Surrogate-model predictions

1. Fm-3m Ag(110) on I4/mmm SnF4(001): estimated r2SCAN+rVV10 (remark: this method failed a lab check: work of separation) work of separation 0.55 J/m²
2. cubic NaCl (110)/NaCl-type KI (110): estimated r2SCAN+rVV10 work of separation 0.34 J/m²